Surrogate-model predictions

bixbyite In2O3, Y substituting for In beside a Mg_In substitution by surrogate HSE06 => binding energy (positive if they attract) (Mg_In(-1) + Y_In(0) → Mg_In–Y_In(-1)) 0.03 eV
4H-SiC, In on C's site next to N on C's site by estimated HSE06 => charge-conserving binding energy for In_C(0) + N_C(+1) → In_C–N_C(+1) 0.47 eV
monoclinic Ga2O3, substitutional phosphorus on the oxygen sublattice beside a K_Ga substitution by ML-estimated HSE06 => binding energy for K_Ga(-2) + P_O(0) → K_Ga–P_O(-2) 0.28 eV
wurtzite ZnO (space group P63mc), nearest-neighbor pair of tin substituting for zinc and lanthanum on the zinc site by estimated HSE06 => energy released by the reaction La_Zn(+1) + Sn_Zn(+1) + e⁻ → La_Zn–Sn_Zn(+1) 0 eV
wurtzite GaN (space group P63mc), In_Ga-O_i complex by ML-predicted HSE06 => binding energy of the neutral pair -0.09 eV
o-HfO2 (space group Pca21), Cu at a Hf site next to interstitial Li by estimated HSE06 => binding energy associated with Cu_Hf(+1) + Li_i(+1) → Cu_Hf–Li_i(+2) 0.63 eV
c-BN, Cl in place of one N atom paired with substitutional Mo on the B sublattice by ML-estimated HSE06 => stabilization energy of the pair in Cl_N(+2) + Mo_B(+1) → Cl_N–Mo_B(+3) -1.16 eV
α-quartz SiO2, Ge on Si's site next to Na on Si's site by ML-estimated HSE06 => defect-pair binding energy for Ge_Si(0) + Na_Si(+2) → Ge_Si–Na_Si(+2) 0.44 eV